Values estimated by a neural network for materials that may not exist (not first-principles results):

With ML-DFT (r2SCAN), we obtain for Ca5LaMg4 in Cm, #8 an ωp of 2.4 eV. Calculations on Sn2NbIn in Cmcm with ML-DFT (r2SCAN) yield an ωp of 2.9 eV. With ML-DFT (r2SCAN), we obtain for CoRh2 in Pnma, #62 an ωp of 4.3 eV. Calculations on IrZnGa2 in Cmcm, #63 with ML-DFT (r2SCAN) yield an ωp of 4.9 eV. Calculations on In6SnTe5 in C2/m, #12 with ML-r2SCAN+rVV10 yield an ωp of 4.7 eV. With ML-DFT (r2SCAN), we obtain for Ba3Au2Al9 in Immm, #71 an ωp of 3.2 eV. With ML-DFT (r2SCAN), we obtain for Zr2WSi2 in P4/mbm an ωp of 2.5 eV. Calculations on W6RuC7 in R3m, #160 with ML-DFT (r2SCAN) yield an ωp of 3.2 eV.